Estimates, from a fitted model

# ML-estimated refractive index; ML-estimated polycrystalline shear modulus [GPa]; ML-estimated Young's modulus [GPa]; ML-estimated bulk modulus B [GPa]
Ga6Mo2Cs4O17: 1.78, 24, 64, 47.5
Er2O5S2Ti2: 2.51, 65, 166, 130
Ta3CsC2O12: 1.96, 52, 132, 91
Cr7Li3O35P5 (P-421m): 1.92, 21, 50.0, 30.5
Ag5PO4Te: 2.53, 18, 48.2, 59